Machine-learning estimates, not calculations

crystal  method  ideal work of separation (W_sep) [J/m2]
Ni3Si(100)/SrPd2(100) stack  surrogate r²SCAN+rVV10  3